formula	space group	functional	estimated VBM–CBM gap [eV]
Zn2Ni	P-62m	ML-r2SCAN meta-GGA	0.00
V2MgO6	P-31m	ML-r2SCAN meta-GGA	1.78